Predictions of a model fitted to DFT for real and hypothetical materials:

Calculations on a (10-14)-oriented surface of MgGe(SO4)3 (space group R3c) with ML-DFT-r2SCAN yield a specific surface energy of 0.65 J/m².